Surrogate-model predictions

compound  symmetry  system  functional  result
antiferrodistortive SrTiO3  -  antisite Ti on the Sr sublattice paired with an As-on-O substitution  ML-estimated DFT-HSE06  binding energy (neutral defects, positive = bound) 2 eV
rutile SnO2  P42/mnm  P on O's site next to interstitial Mn  surrogate DFT-HSE06  binding energy (EF at the VBM, positive = bound) -3.82 eV